Formula, Functional, Remark, Result
"interface of Hg0.25Mg0.75S0.0625Se0.9375 with In0.5Al0.4375Ga0.0625P0.8125Sb0.1875, strained to Zn0.1875Mg0.8125Se (110)", ML-HSE06 + SOC, this method failed a lab check, conduction band discontinuity ΔEc (positive if higher in In0.5Al0.4375Ga0.0625P0.8125Sb0.1875) 0.43 eV
"interface of AlxGa1−xAs (x = 0.1875) with Al0.4375Ga0.5625As0.75Sb0.25, strained to GaAs (001)", ML-HSE06 + SOC, this method failed a lab check, conduction band discontinuity ΔEc (positive if higher in Al0.4375Ga0.5625As0.75Sb0.25) 0.20 eV
"interface of AlxGa1−xAs (x = 0.5625) with InxGa1−xAs (x = 0.4375), strained to InP (001)", ML-HSE06 + SOC, this method failed a lab check, conduction band discontinuity ΔEc (positive if higher in In0.4375Ga0.5625As) -0.72 eV
"interface of In0.1875Ga0.8125As0.75P0.25 with InP, strained to AlAs0.75Sb0.25 (001)", ML-HSE06 + SOC, this method failed a lab check, conduction band discontinuity ΔEc (positive if higher in InP) 0.01 eV
"interface of In0.3125Al0.375Ga0.3125As0.25Sb0.75 with In0.25Al0.75As0.1875Sb0.8125, strained to GaSb (001)", ML-HSE06 + SOC, this method failed a lab check, conduction band discontinuity ΔEc (positive if higher in In0.25Al0.75As0.1875Sb0.8125) 0.45 eV
"interface of Ge1−xSnx (x = 0.0625) with Si1−xGex (x = 0.875), strained to Si0.53125Ge0.46875 (001)", ML-HSE06 + SOC, this method failed a lab check, conduction band discontinuity ΔEc (positive if higher in Si0.125Ge0.875) 0.03 eV
"interface of GaAs1−xSbx (x = 0.8125) with InxAl1−xAs (x = 0.0625), strained to ZnSe (001)", ML-HSE06 + SOC, this method failed a lab check, conduction band discontinuity ΔEc (positive if higher in In0.0625Al0.9375As) -0.08 eV
"interface of GaAs1−xSbx (x = 0.125) with AlAs, strained to InP (001)", ML-HSE06 + SOC, this method failed a lab check, conduction band discontinuity ΔEc (positive if higher in AlAs) 0.39 eV